Rough figures, taken from calculations and perturbed at random

compound & space group & system & theory & result \\
\hline
anatase O₂Ti & - & Mg on the Ti site paired with Y on the Ti site (Mg_Ti–Y_Ti) & approximate HSE06 & pairing energy (Mg_Ti²⁻ + Y_Ti⁻ ⇌ (Mg_Ti–Y_Ti)³⁻, positive if bound) 0.22 eV \\
h-BN & P63/mmc & Al on B's site next to Si on B's site & approximate HSE06 & pairing energy (neutral pair from neutral constituents, positive if bound) 0.04 eV \\